Q: What does ML-r2SCAN+U+rVV10 give for Ag2CoI4 (space group I-42m)?
A: The hole effective mass is 1.54 m0.

Q: What does ML-DFT (r2SCAN) give for the largely disordered Y/a-Al2O3 interface (remark: a learned potential made the glass)?
A: The unrelaxed work of separation is 4.57 J/m2.

Task: estimate the ML-DFT (r2SCAN) result for Li6Y2Zn15Rh3Au7 (space group P-4m2).
Answer: formation energy -0.45 eV/atom

Task: estimate the ML-r2SCAN+rVV10 result for Zr28P72 glass (remark: a learned potential made the glass).
Answer: elastic modulus (E) 91 GPa

Q: What does ML-r2SCAN+U and HSE06 give for WCaO4 (space group I41/a)?
A: The optical dielectric constant is 3.48.

Task: estimate the ML-r2SCAN with HSE06's shift result for amorphous Si46Fe30Ca24 oxide (remark: a learned potential made the glass; this method failed a lab check).
Answer: estimated Tauc bandgap Eg 4.56 eV

Q: What does ML-HSE06+SOC give for Hg0.125Zn0.875S0.5Te0.5/Hg0.1875Zn0.8125S0.5Se0.5 on ZnSe(001) (remark: this method failed a lab check)?
A: The conduction band offset Ec(Hg0.1875Zn0.8125S0.5Se0.5) − Ec(Hg0.125Zn0.875S0.5Te0.5) is -0.44 eV.

Q: What does ML-DFT (r2SCAN) give for amorphous Ta38La31Al25Si6 oxide (remark: a learned potential made the glass)?
A: The estimated electronic gap counting tail states is 4.08 eV.

Q: What does ML-hybrid DFT (HSE06) give for HfC53 (space group F-43m)?
A: The formation energy is 0.21 eV/atom.

Task: estimate the ML-r2SCAN+rVV10 with HSE06 band edges result for the ML α-In2Se3 (tetrahedral In down)/Au(100) interface (remark: this method failed a lab check).
Answer: n-SBH 0.42 eV

Task: estimate the ML-HSE06+SOC result for an In0.375Al0.625As0.375Sb0.625/CdMgSe (Cd content 75%) heterostructure on a (110) GaSb substrate (remark: this method failed a lab check).
Answer: valence band offset Ev(In0.375Al0.625As0.375Sb0.625) − Ev(Cd0.75Mg0.25Se) 1.36 eV

Task: estimate the ML-r2SCAN and HSE06 result for RbNaReF6 (space group P-3m1).
Answer: εs 5.04